Rough figures, taken from calculations and perturbed at random.

System: the Sn-for-Si substitution at plane 4, site 1 (4-fold coordinated by Si) in a-Mo₀.₃₃Si₀.₆₇-on-Si contact sample 3; functional: approximate r²SCAN (VASP, relaxed, force limit: 0.01); n-SBH change: 0.0 eV.
Turning to the As-for-Si substitution at plane 4, site 1 (4-fold coordinated by Si) in a-Ti₀.₃₃Si₀.₆₇-on-Si contact sample 4, the approximate r²SCAN (VASP, relaxed) n-SBH change amounts to -0.96 eV.
Approximate r²SCAN (VASP, unrelaxed) predicts the n-SBH change for As for Si in the film (site 8, with 9 Ti as neighbours) at a contact of amorphous Ti0.62(Si,Ge)0.38 on Si0.5Ge0.5, sample 2 to be about 0.04 eV.
Modelling S for Si in the film (site 13, with 6 Ti and 1 Si as neighbours) at a contact of amorphous Ti0.50Si0.50 on Si, sample 8 with approximate HSE06 + SOC, one finds that the n-SBH change is about -0.07 eV.
Result for the In-for-Si substitution at plane 2, site 3 (4-fold coordinated by Si) in a-Ti₀.₃₃Si₀.₆₇-on-Si contact sample 4, approximate r²SCAN (VASP, relaxed, spin orbit: False) level, n-SBH change: 0.4 eV.
The approximate r²SCAN (VASP, relaxed) functional places the n-SBH change for Si-site Ga at the junction of amorphous Ti₀.₅₀(Si,Ge)0.50 with Si₀.₅Ge₀.₅ (wide sample no. 10, plane 1, site no. 1, local environment: 3 Ge, 1 Si) at about 0.15 eV.
Q: What is the approximate HSE06 + SOC n-SBH change for the P-for-Si substitution at plane 2, site 1 (4-fold coordinated by Si) in a-Ti₀.₃₃Si₀.₆₇-on-Si contact sample 3? A: about -0.54 eV.
Q: What is the approximate r²SCAN (VASP, relaxed, force limit: 0.01, spin orbit: False) n-SBH change for the Ge-site Sb impurity in the amorphous overlayer of the Ti₀.₅₀(Si,Ge)0.50/Si₀.₅Ge₀.₅ contact (wide sample #8, site #4, neighbors Ti ×1, Ge ×3, Si ×1)? A: -0.09 eV.
In this work, the n-SBH change for the Ge-site Sb impurity in the amorphous overlayer of the Ti₀.₅₀(Si,Ge)0.50/Si₀.₅Ge₀.₅ contact (wide sample #3, site #17, neighbors Ti ×5, Ge ×1, Si ×3) at the approximate HSE06 + SOC (Ansatz) level is about 0.0 eV.
Here the n-SBH change for the Sb-doped a-Ti₀.₅₀(Si,Ge)0.50/Si₀.₅Ge₀.₅ contact (sample 6, dopant on Ge site 3 in plane 4, with 1 Ge and 3 Si neighbors) is given by approximate HSE06 + SOC as about -0.56 eV.
